According to ML-r²SCAN with HSE06 band edges, YGa6 on Si(110) (remark: this method failed a lab check) has an electron barrier of 0.5 eV. According to ML-r²SCAN with HSE06 band edges, Pt5Ga3 on Si(110) (remark: this method failed a lab check) has an electron barrier of 0.7 eV. According to ML-r²SCAN with HSE06 band edges, TaB on SiGe(001) (remark: this method failed a lab check) has an electron barrier of 0.7 eV. According to ML-r²SCAN with HSE06 band edges, a ScGa contact on H-terminated diamond(110) (remark: this method failed a lab check) has an electron barrier of 4.7 eV. According to ML-r²SCAN with HSE06 band edges, Au5Sn on c-BN(001) (remark: this method failed a lab check) has an electron barrier of 3.3 eV. According to ML-r²SCAN with HSE06 band edges, a Ca2N contact on GaAs(100) (remark: this method failed a lab check) has an electron barrier of 0.4 eV. At the ML-r²SCAN with HSE06 band edges level, Y2Au on β-Ga2O3(010) (remark: this method failed a lab check) shows an electron barrier of 0.1 eV. At the ML-r²SCAN with HSE06 band edges level, a HfIr3 contact on Ge(111) (remark: this method failed a lab check) shows an electron barrier of 0.6 eV.